ML-r²SCAN+rVV10 gives Sr-terminated SrZrO₃(101) covered by Os(0001) (remark: this method failed a lab check) an ideal work of separation (W_sep) of 0.98 J m-2. ML-r²SCAN+rVV10 predicts that amorphous La48Hf29Al23 oxynitride with 48% N (remark: a learned potential made the glass) has a per-atom formation energy of -2.59 eV/atom. ML-HSE06+D3 predicts that In₂SiTe (I4̄2d) has a static dielectric constant ε_0 of 14.5. ML-r²SCAN with HSE06's shift gives amorphous Hf51Si28Al21 oxide (remark: a learned potential made the glass; this method failed a lab check) a predicted Tauc band gap of 5.85 eV. ML-r²SCAN+rVV10 gives a bilayer of SiTeS (remark: this method failed a lab check) an interfacial work of separation of 0.237 J m-2. ML-r²SCAN+U gives Ni₂K₂F₇ (Fd3̄m) a predicted E_gap of 0.00 eV. ML-r²SCAN+rVV10 predicts that amorphous Nb52Mo26B22 oxide (remark: a learned potential made the glass) has a per-atom formation energy of -2.60 eV/atom. ML-r²SCAN+rVV10 gives a-Ge₃₆Se₄₈Te₁₆ (remark: a learned potential made the glass) a Young's modulus of 19.7 GPa. ML-r²SCAN predicts that TaTiTbN₄ (Pnma) (temperature: 300) has a mean κ_lat at 300 K with no phonon–isotope scattering (r2SCAN phonon BTE) of 4.4 W/m-K. ML-HSE06 gives BeCd₃O₄ (P4̄3m) an ε_∞ of 4.28. ML-r²SCAN predicts that BaCu2P2S6 (P-1) has a static dielectric constant ε_0 of 10.1. ML-r²SCAN gives HfMo16Ru4W3 (P-62m) a predicted E_gap of 0.00 eV. ML-r²SCAN+rVV10 predicts that a-In₀.₇₇Zn₀.₁₂Ga₀.₁₁O₁.₄₄ (remark: a learned potential made the glass) has a per-atom formation energy of -1.78 eV/atom. ML-r²SCAN+rVV10 with HSE06 band edges predicts that HfSi(001)/rhombohedral CuAlO₂(011̄2) (remark: this method failed a lab check) has an E_c − E_F at the interface of 1.39 eV. ML-r²SCAN predicts that ZrLa₂Li₂P₈O₂₆ (Fmm2) (remark: without LO-TO splitting) has a top zone-centre optical mode of 1298 cm⁻¹. ML-r²SCAN+rVV10 predicts that Cmcm CrB(111) on P4/mmm CoPt(001) (remark: this method failed a lab check) has a separation work of 4.80 J m-2.